Approximate values from a learned model.

Calculations on Sc3GaS2 [Fddd] with ML-r2SCAN+rVV10 yield a ρλ product along the least favorable axis of 42.4 ×10⁻¹⁶ Ω m².
With ML-r2SCAN, we obtain for Ca6RhAg2 [P-62m] a K/μ of 2.13.
With ML-r2SCAN, we obtain for CdGaO2 [R-3m] (at 300 K) a phonon frequency below which 90% of the heat is carried of 240 1/cm.
With ML-HSE06 + spin-orbit coupling, we obtain for Ga0.6875In0.3125As/Hg0.375Zn0.4375Cd0.1875S on AlAs0.75P0.25(001) an estimated band gap E_g of In0.3125Ga0.6875As of 0.90 eV.